Estimates for ideal, clean interfaces

compound & functional & remark & work of separation [J/m²] \\
\hline
orthorhombic Zn2SnO4(001) [spinel (100)] grown on cubic SrSe(100) & surrogate r2SCAN+rVV10 & - & 1.1 \\
orthorhombic CaTiO3(010) grown on tetragonal SrTiN2(001) & surrogate r2SCAN+rVV10 & - & 2.9 \\
orthorhombic Ag2SO4(011) grown on orthorhombic BaZnF4(010) & surrogate r2SCAN+rVV10 & - & 0.7 \\
cubic ThTe(110) grown on cubic Nb3Au(100) & surrogate r2SCAN+rVV10 & - & 2.6 \\
tetragonal Gd2BiO2(001) grown on cubic YbIn(100) & surrogate r2SCAN+rVV10 & - & 2.6 \\
cubic Li(110) grown on rhombohedral KPrS2(0001) & surrogate r2SCAN+rVV10 & this method failed a lab check: work of separation & 0.4 \\
orthorhombic PdGe(101) grown on tetragonal RuO2(110) & surrogate r2SCAN+rVV10 & - & 2 \\
cubic TbHg(110) grown on orthorhombic Ga(111) & surrogate r2SCAN+rVV10 & - & 2 \\
cubic TiN(100) grown on hexagonal LaGa2(10-12) & surrogate r2SCAN+rVV10 & - & 1.6 \\
Ni(001) deposited on Mo-terminated MoB2(0001) & surrogate r2SCAN+rVV10 & this method has passed no lab check, and failed one on pairs that react & 5.1 \\
rhombohedral PdCoO2(0001) grown on hexagonal Na3P(0001) & surrogate r2SCAN+rVV10 & this method failed a lab check: work of separation & 2.3 \\
hexagonal NbB2(10-11) grown on cubic LaRh2(110) & surrogate r2SCAN+rVV10 & - & 3.5 \\